Learned estimates of DFT results for known or invented materials

Y6Tm5S (C2/m) was studied in ML-r²SCAN+rVV10, where its imaginary part of the dielectric constant due to interband transitions at 1.25 eV equals 24.8.